A fitted model's guesses for real and hypothetical materials

Task: estimate the ML-r²SCAN with hybrid band edges result for amorphous Sn0.9Ti0.1O2 on SiGe3 (remark: a learned potential made the glass; this method failed a lab check).
Answer: electron barrier height -0.77 eV

Q: What does ML-DFT-r2SCAN give for Ti2FeIr2RhAl2 (space group P-4m2)?
A: The compression modulus is 226 GPa.

Task: estimate the ML-DFT-r2SCAN result for crystalline TaTiC2 on amorphous Al2O3 (remark: a learned potential made the glass; this method failed a lab check).
Answer: EWF 3.95 eV

Q: What does ML-r²SCAN+rVV10 with HSE06 band edges give for YCuO2(10-10) [P63/mmc] deposited on InGaP2(100) [P-4m2] [zincblende (110)]?
A: The valence band step from InGaP2 to YCuO2 is -0.97 eV.

Q: What does ML-DFT-r2SCAN give for Bi3Ti3GdSr6O18 (space group P2/c)?
A: The hole eff. mass is 1.06 m₀.

Task: estimate the ML-r²SCAN+rVV10 result for a Nb5Se4(100) [I4/m]/InSe(0001) [P63/mmc] stack (remark: this method failed a lab check).
Answer: work of separation W_sep 0.20 J/m2

Q: What does ML-DFT-r2SCAN give for crystalline Mo3WC4/HfSiO4 (remark: a learned potential made the glass)?
A: The work of separation W_sep without relaxation is 0.74 J/m2.

Task: estimate the ML-HSE06 + spin-orbit coupling result for InGaSb (In fraction 0.0625)/CdSe on a (001) GaSb substrate (remark: this method failed a lab check).
Answer: valence band step from CdSe to In0.0625Ga0.9375Sb 1.44 eV

Task: estimate the ML-PBEsol + spin-orbit coupling result for HfGe2N3 (space group P-3m1).
Answer: resistivity ρ at 300 K 27.3 μΩ-cm

Task: estimate the ML model of the study of a defect (r²SCAN, against HSE06's band edges, with one trapped carrier's self-interaction removed) result for a Sb_Ge center in GeN2 (space group Pa-3) (remark: further charges may be stable).
Answer: defect formation energy E_f (EF at midgap, most favorable chemical potentials) 2.24 eV

Task: estimate the ML-r²SCAN and r²SCAN+rVV10 result for U2PuSr6S12 (space group P21/m).
Answer: static dielectric constant κ 14.4

Q: What does ML-r²SCAN+rVV10 with HSE06 band edges give for the MoN(11-20) [P63mc]/Bi2Se3O10(110) [C2/c] interface (remark: this method failed a lab check)?
A: The φBn is 1.37 eV.